Read every value below as a machine-learned estimate of what the stated method would give, not as a calculation or measurement. Some random noise has been added.

The value we adopt for the surrogate HSE06 defect-pair binding energy (all species neutral, positive for attraction) of Te at a site normally held by O directly beside the As-on-Al substitution in α-Al2O3 is about 1.0 eV.
The binding energy (drop in energy from two distant neutral defects to one neutral pair) for a complex of a single Sc interstitial and Ge substituting for Cd at nearest-neighbour separation in zinc-blende CdTe, according to surrogate HSE06, is 0.9 eV.
The surrogate HSE06 result for the pair binding energy (neutral charge states, negative if unbound) of the nearest-neighbour configuration of one vanadium atom in an interstitial position and Se substituting for O in ZrO2 is -0.3 eV.
Result for substitutional Cl on the Se site and an extra Co atom on the monolayer side by side in monolayer WSe2, surrogate HSE06 level, pair binding strength (energy by which the neutral pair lies below its separate neutral constituents): 1.9 eV.
Result for the Sn_B substitutional defect in the first coordination shell of interstitial Na in zinc-blende BAs, surrogate HSE06 level, neutral binding energy (referenced to the two isolated neutral defects, positive if pairing is favoured): about 0.2 eV.
